# Output of a DFT surrogate for possibly hypothetical materials (not simulated directly)

Task: estimate the ML-r²SCAN+rVV10 result for Pt3Sn(111) on top of TaN-terminated TaN(0001) (ε-TaN structure) (remark: this method failed a lab check).
Answer: equilibrium wetting angle θ_eq 75 deg

Q: What does ML-r²SCAN+rVV10 give for CuZn(110) on Pt2Si(100) (ThH2 structure) (remark: this method failed a lab check)?
A: The equilibrium wetting angle θ_eq is 28 deg.

Task: estimate the ML-r²SCAN+rVV10 result for Rh(111) on top of O-terminated PtCoO2(01−11) (delafossite type) (remark: this method failed a lab check).
Answer: equilibrium wetting angle θ_eq 90 deg

Q: What does ML-r²SCAN+rVV10 give for CoAl(110) on In2O3(0001) (corundum structure) (remark: this method failed a lab check)?
A: The equilibrium wetting angle θ_eq is 114 deg.